Estimates, from a fitted model

ML-estimated thermal conductivity [W m⁻¹ K⁻¹]:
Cs3Pr2I6Cl3 | 0.36
Sr4YbB3O10 | 2.6
Si2Ni5As3 | 16
LiY0.41Lu0.59F4 | 4.1
Cd0.47Zn0.53Te | 2.8
RbHSe (rubidium hydroselenide) | 1.5
Zn2Si | 9
KBiSO | 1.1
tetragonal TlSn2Cl5 [#140] | 0.49
Y3B5O12 | 11
Ba2Ge2BN5 | 4.1
MgCe6C2 | 3.4
BeCr0.01Al1.99O4 | 31
Cs6Tl2H4B10O23 | 1.3
Ce0.06In1.94O3 | 7.5
monoclinic KLuMo2S8 [#15] | 1.6